Machine-learning estimates, not calculations

ML-r2SCAN+rVV10 run on cubic LiI (110) covered by tetragonal InGaAs2 (100) [zincblende (110)] finished: work of separation per unit area = 0.6 J/m2
ML-r2SCAN+rVV10 run on rhombohedral NaTmS2 (10-14) covered by tetragonal RbAgO (110) finished: work of separation per unit area = 0.6 J/m2
ML-r2SCAN+rVV10 run on F-43m AlAs(100) on P-3m1 CaMg2Sb2(0001) finished: work of separation per unit area = 1.1 J/m2
ML-r2SCAN+rVV10 run on Ni (001)/NaCl (001) stack (remark: this method failed a lab check: a work of adhesion's change between two substrates) finished: interface separation energy = 0.6 J/m2
ML-r2SCAN+rVV10 run on orthorhombic SrZrO3 (010) covered by tetragonal SrS2 (112) finished: work of separation per unit area = 1.2 J/m2
ML-r2SCAN+rVV10 run on I4/mcm Mo2B(001) on P213 PdGa(100) finished: work of separation per unit area = 3.6 J/m2
ML-r2SCAN+rVV10 run on cubic KCl (100) covered by cubic PdSb2 (110) (remark: this method failed a lab check: work of separation) finished: work of separation per unit area = 0.3 J/m2
ML-r2SCAN+rVV10 run on orthorhombic SiSe2 (010) covered by hexagonal MoN (10-10) (remark: this method failed a lab check: work of separation) finished: work of separation per unit area = 0.9 J/m2
ML-r2SCAN+rVV10 run on cubic RuAl (100) covered by hexagonal Ni3N (10-11) finished: work of separation per unit area = 5 J/m2
ML-r2SCAN+rVV10 run on orthorhombic AlGaN2 (010) [wurtzite (10-10)] covered by cubic Pb (111) (remark: this method failed a lab check: work of separation) finished: work of separation per unit area = 1.2 J/m2
ML-r2SCAN+rVV10 run on Im-3m Ra(100) on Pa-3 PdAs2(100) finished: work of separation per unit area = 1.8 J/m2
ML-r2SCAN+rVV10 run on tetragonal NiF2 (100) covered by hexagonal InGaO3 (10-12) finished: work of separation per unit area = 0.8 J/m2